Values estimated by a neural network (not first-principles results):

ML-DFT (r2SCAN) predicts that amorphous Sr0.5Si0.3Y0.2O1.298N0.068 (remark: a learned potential made the glass) has an estimated electronic band gap taking tail states into account of 3.43 eV.

ML-r2SCAN+D3 predicts that amorphous Se34Ge34Te32 (remark: a learned potential made the glass) has an estimated gap without tail states of 1.16 eV.

ML-DFT (r2SCAN) gives amorphous Si92Sc5Ta3 oxynitride with 18% N (remark: a learned potential made the glass) an estimated electronic band gap taking tail states into account of 3.34 eV.

ML-r2SCAN+D3 predicts that amorphous Ge36Si9Se28O27 (remark: a learned potential made the glass) has an estimated gap without tail states of 1.99 eV.

ML-hybrid DFT (HSE06) gives amorphous S26Ge6Te68 (remark: a learned potential made the glass) an estimated gap without tail states of 1.35 eV.

ML-hybrid DFT (HSE06) gives amorphous 31.2Al2O3-58.2SiO2-10.6La2O3 (mol%) (remark: a learned potential made the glass) an estimated electronic band gap taking tail states into account of 5.58 eV.

ML-r2SCAN+D3 gives amorphous Ge50Sb16Te32Si2 (remark: a learned potential made the glass) an estimated gap without tail states of 1.02 eV.

ML-hybrid DFT (HSE06) predicts that amorphous Ge45Ga12Se43 (remark: a learned potential made the glass) has an estimated gap without tail states of 1.76 eV.

ML-DFT (r2SCAN) gives amorphous Al67Mg26Si7 oxide (remark: a learned potential made the glass) an estimated electronic band gap taking tail states into account of 3.93 eV.

ML-r2SCAN+D3 gives amorphous Ge14As14Te72 (remark: a learned potential made the glass) an estimated gap without tail states of 0.97 eV.

ML-hybrid DFT (HSE06) predicts that amorphous 68.4SiO2-24.3La2O3-7.2Al2O3 (mol%) (remark: a learned potential made the glass) has an estimated electronic band gap taking tail states into account of 5.75 eV.

ML-hybrid DFT (HSE06) predicts that amorphous Si0.57Ti0.25La0.18O1.163N0.498 (remark: a learned potential made the glass) has an estimated electronic band gap taking tail states into account of 3.37 eV.